Machine-learning estimates, not calculations

Task: estimate the ML-estimated r2SCAN+rVV10 result for a La(111)/AlN(11−20) stack (remark: this method failed its lab check).
Answer: W_sep 2.09 J/m2

Q: What does ML-estimated r2SCAN+rVV10 give for Ti2N(110) on a BaS(100) substrate (remark: this method failed a lab check: work of separation)?
A: The W_sep is 1.26 J/m2.

Q: What does ML-estimated r2SCAN+rVV10 give for WTe2(001) on a ScPt(110) substrate?
A: The W_sep is 1.15 J/m2.

Q: What does ML-estimated r2SCAN+rVV10 give for I41/amd Zr9S2(001) on Im-3m Ta(110)?
A: The W_sep is 3.97 J/m2.

Q: What does ML-estimated r2SCAN+rVV10 give for LuPd(100) on a Ca(111) substrate?
A: The W_sep is 2.44 J/m2.

Q: What does ML-estimated r2SCAN+rVV10 give for NdGa2(0001) on a V2AlC(0001) substrate?
A: The W_sep is 3.63 J/m2.

Q: What does ML-estimated r2SCAN+rVV10 give for a Pb(111)/baddeleyite-type HfO2(001) stack (remark: this method failed a lab check: a work of adhesion's change between two substrates)?
A: The W_sep is 0.53 J/m2.

Task: estimate the ML-estimated r2SCAN+rVV10 result for VNi3(001) on a TaAs2(20-1) substrate.
Answer: W_sep 3.54 J/m2

Q: What does ML-estimated r2SCAN+rVV10 give for P42/mnm CrO2(100) on I41/a SrMoO4(101) (remark: this method failed a lab check: work of separation)?
A: The W_sep is 0.76 J/m2.

Task: estimate the ML-estimated r2SCAN+rVV10 result for NaI(100) on a ZnIn2Te4(100) substrate.
Answer: W_sep 0.14 J/m2

Task: estimate the ML-estimated r2SCAN+rVV10 result for Nd(0001) on a Sr4As2O(001) substrate (remark: this method failed a lab check: work of separation).
Answer: W_sep 0.84 J/m2

Task: estimate the ML-estimated r2SCAN+rVV10 result for a La(001)/Pd2Si(11−21) stack (remark: this method has passed no lab check, and failed one on pairs that react).
Answer: W_sep 2.77 J/m2

Q: What does ML-estimated r2SCAN+rVV10 give for F-43m YPtSb(110) on F-43m AlAs(110)?
A: The W_sep is 1.19 J/m2.

Task: estimate the ML-estimated r2SCAN+rVV10 result for Ge(111) on a Cs2PtCl6(111) substrate.
Answer: W_sep 0.46 J/m2

Q: What does ML-estimated r2SCAN+rVV10 give for P63/mmc Ho(10-11) on I4/mcm Mo5Si3(100)?
A: The W_sep is 3.5 J/m2.

Task: estimate the ML-estimated r2SCAN+rVV10 result for Au(111) on a MgIn2S4(100) substrate (remark: this method failed a lab check: work of separation).
Answer: W_sep 0.86 J/m2

Task: estimate the ML-estimated r2SCAN+rVV10 result for Ca(111) on MoB(110) (α-MoB structure) (remark: this method has passed no lab check, and failed one on pairs that react).
Answer: W_sep 2.46 J/m2

Q: What does ML-estimated r2SCAN+rVV10 give for 1T'-MoTe2(001) on a NbTe4(111) substrate?
A: The W_sep is 0.24 J/m2.

Task: estimate the ML-estimated r2SCAN+rVV10 result for WC(11-20) on a MoN(10-11) substrate.
Answer: W_sep 4.62 J/m2

Q: What does ML-estimated r2SCAN+rVV10 give for P63/mmc Mg(0001) on Pm-3m PdCu3(100)?
A: The W_sep is 2.95 J/m2.

Task: estimate the ML-estimated r2SCAN+rVV10 result for a Pb(111)/MoC(10−10) stack (remark: this method has passed no lab check, and failed one on pairs that react).
Answer: W_sep 1.61 J/m2

Task: estimate the ML-estimated r2SCAN+rVV10 result for TiB2(0001) on a rhombohedral MoS2(0001) substrate (remark: this method failed a lab check: work of separation).
Answer: W_sep 3.25 J/m2

Task: estimate the ML-estimated r2SCAN+rVV10 result for PrCd(100) on a Cr5B3(112) substrate.
Answer: W_sep 3.59 J/m2

Q: What does ML-estimated r2SCAN+rVV10 give for VRh3(100) on an Y2C3(100) substrate?
A: The W_sep is 3.09 J/m2.